Estimated by a model fitted to DFT

Compound; Symmetry; System; Functional; Result
wurtzite GaN; P63mc; Be_Ga substitution next to substitutional Y on the Ga sublattice; ML-predicted HSE06; binding energy of the pair in charge state 0 0.36 eV
monoclinic HfO2; -; Hf on the O site next to Sn at a Hf site; ML-estimated HSE06; binding energy (positive if they attract) (Hf_O(+2) + Sn_Hf(0) → Hf_O–Sn_Hf(+2)) 1.94 eV
wurtzite AlN; -; nearest-neighbour pair of substitutional Ti on the Al site and substitutional Fe on the Al site; estimated HSE06; complex binding energy for total charge 0 0.85 eV
β-Si3N4; -; 1NN complex of substitutional Li on the Si site with Ti on the Si sublattice; ML-predicted HSE06; binding energy (positive if they attract) (Li_Si(-1) + Ti_Si(0) → Li_Si–Ti_Si(-1)) 0.57 eV
zinc-blende GaSb; F-43m; Cr interstitial paired with C occupying one Ga site at nearest-neighbour distance; surrogate HSE06; binding energy associated with C_Ga(0) + Cr_i(0) → C_Ga–Cr_i(0) 0.95 eV
HfZrO4; Pc; Ti_Hf-W_Hf complex, an ordered alloy; ML-predicted HSE06; pair binding energy at total charge +1 0.16 eV
CuAu-I ordered InGaAs2; P-4m2; nearest-neighbor pair of substitutional Ti on the Ga sublattice and substitutional Mg on the Ga sublattice, an ordered alloy; estimated HSE06; binding energy (positive if they attract) (Mg_Ga(-1) + Ti_Ga(+1) → Mg_Ga–Ti_Ga(0)) 0.28 eV
InGaZnO4; P2/m; Na_i defect directly beside Al on the Zn sublattice, an ordered alloy; ML-predicted HSE06; binding energy (positive if they attract) (Al_Zn(+1) + Na_i(+1) → Al_Zn–Na_i(+2)) -0.39 eV